Machine-learning estimates for possibly hypothetical materials.

Na₄Ni(N₃)₆·2H₂O (P-1) was studied in ML-r2SCAN, where its hole mass equals 10.0 m_e.